Estimates, from a fitted model

# ML-estimated static dielectric constant; ML-estimated bulk modulus K [GPa]; ML-estimated Debye temperature θ_D [kelvin]; ML-estimated hardness [HV]
monoclinic LaLiO₈Se₂ (#14): 10, 67, 352, 331
Er₀.₉₂Ca₀.₀₈CuS₃: 14, 73, 285, 315
K₃Na₅CoTe₂H₅Br: 7.4, 17.5, 219, 123
CaO2: 10, 109, 556, 465
rhombohedral LaZn₆S₈ (#148): 13, 66, 310, 291
CsNa₃V₄H₆O₁₅: 7.4, 31.0, 334, 279
Ca₃Mg₀.₈Ba₀.₂O₄: 13, 115, 598, 738
CaRuSeO₆: 12, 102, 429, 651
FeO₅PPb: 18, 77, 362, 498
LaTbO₃: 28, 143, 399, 686
Ba3NdNb3O12 (R-3): 40, 114, 384, 691
Ba₀.₉Eu₀.₁CeS₃: 18, 56, 247, 250
Pb0.18Ba5.82Na2Nb2P2O17: 22, 86, 368, 618
Sr5AgV2Ta3O18: 24, 105, 363, 660
RhCoO₃: 14, 196, 448, 1076
Ag₂SnC₄O₈: 8, 31.4, 252, 275